Estimates, from a fitted model

ML-estimated bulk modulus [GPa]
GdF = 75
Na6Er2Cr2Re3O20 = 76
Zn0.42Co2Ni0.58O4 = 216
P6/mmm Nb0.9V0.1Si2 = 187
Tm0.99La0.01V0.994P0.006O4 = 140
Mg2.97Y0.03Sb2 = 38.8
Yb(BO2)3 = 132
Ca(AlC)2 = 124
Er6ZrSb2 = 62
SmAl10Cu2 = 88
Sm2Fe3Ir9 = 214
Cmce Co3As2O8 = 102
K8SnO6 = 39.2
ZnNi0.95Cu0.05PtO4 = 179
Zn3Si2GeO9 = 115
Ag9O22Tl5V6 = 57
Fm-3m Ca0.97Fe0.03O = 117
Si4Ag15Cl3O23 = 69
Na2IrSe3 = 45.1
HoInGe = 71
Nb0.2Ta6.8BiO19 = 182
Ba0.9Eu0.1ZnPb = 34.1
GeCd2 = 59
BeAs2Se4 = 21.1
Mg2CdH6 = 40.1
SrLiCo2F7 = 67
BrH4NO6P4 = 18.3
Ti3Si0.7Ge0.3C2 = 176
Pnma TbAgP2 = 93
F2 = 4.01
Ir0.9F0.084Sb0.756S = 153
Y3Au4Si4 = 118